Rough figures, taken from calculations and perturbed at random.

According to approximate HSE06, the metastable trap depth Ec − Et (-/0) for the H interstitial (H_{i}) in β-trisilicon tetranitride equals 3.0 eV.
Approximate HSE06 predicts the metastable trap depth Ec − Et (+/2+) for S on P's site next to interstitial H in zinc-blende GaP (F-43m) to be 1.5 eV.
Going by approximate HSE06, the metastable trap depth Ec − Et (0/+) for a P–P defect pair (P_{Ge}–P_{Ge}) in α-quartz germanium(IV) oxide (No. 152) (remark: the host may rearrange around P_Ge–P_Ge(0)) should be 2.7 eV.
The approximate HSE06 number for the metastable trap depth Ec − Et (0/+) of a C–H defect pair (C_{O}–H_{i}) in hafnium(IV) oxide (No. 29) is 3.18 eV.
System: a Mg–H defect pair (Mg_{Ga}–H_{i}) in cubic gallium monophosphide; functional: approximate HSE06; metastable trap depth Ec − Et (2-/-): about 1.02 eV.
The entry for a C–Si defect pair (C_{O}–Si_{Hf}) in monoclinic hafnium(IV) oxide (No. 14) records the approximate HSE06 metastable trap depth Ec − Et (2-/-) as 2.15 eV.
If approximate HSE06 is used for a C–Si defect pair (C_{O}–Si_{Hf}) in ferroelectric orthorhombic hafnium(IV) oxide, the resulting metastable trap depth Ec − Et (3-/2-) is about -0.3 eV.
The predicted metastable trap depth Ec − Et (+/2+) for Al on C's site next to interstitial C in C (Fd-3m) (remark: Al_C–C_i(+2) has rearranged away from the named sites), using approximate HSE06, is about 4.06 eV.
Here the metastable trap depth Ec − Et (+/2+) for a C–La defect pair (C_{O}–La_{Hf}) in ferroelectric orthorhombic hafnium(IV) oxide is given by approximate HSE06 as about 3.5 eV.
This section concerns a Mg–Y defect pair (Mg_{Hf}–Y_{Hf}) in hafnium zirconate (No. 7, an ordered alloy) (remark: Mg_Hf–Y_Hf(-3) can rearrange into a lower defect; Mg_Hf–Y_Hf can rearrange into a lower defect), whose metastable trap depth Ec − Et (3-/2-) in approximate HSE06 is 4.12 eV.
System: the H interstitial (H_{i}) in theta-aluminum(III) oxide; functional: approximate HSE06; metastable trap depth Ec − Et (0/+): about 1.6 eV.
In this work, the metastable trap depth Ec − Et (+/2+) for a F–Ge defect pair (F_{C}–Ge_{Si}) in 4H-carborundum at the approximate HSE06 level is 2.57 eV.
We consider Hf on Al's site next to a vacancy of Al in rhombohedral LaAlO3 (R-3c), for which the approximate HSE06 metastable trap depth Ec − Et (-/0) is 4.42 eV.
In the case of O on As's site next to Se on As's site in zinc-blende GaAs (F-43m) (remark: the host may rearrange around O_As–Se_As(0)), the metastable trap depth Ec − Et (0/+) from approximate HSE06 is 1.0 eV.
